Surrogate-model predictions for known or invented materials (not calculations)

Calculations on a LaAlO3/BiGaO3 heterostructure on a (001) InScO3 substrate with an ML model of a dielectric-dependent hybrid with spin–orbit coupling (remark: this method failed a lab check) yield a conduction band offset of the second layer with respect to the first layer of -1.28 eV.

Calculations on a CaHfO3/KTaxNb1−xO3 (x = 0.5) heterostructure on a (001) SrTiO3 substrate with an ML model of a dielectric-dependent hybrid with spin–orbit coupling (remark: this method failed a lab check) yield a conduction band offset of the second layer with respect to the first layer of -3.21 eV.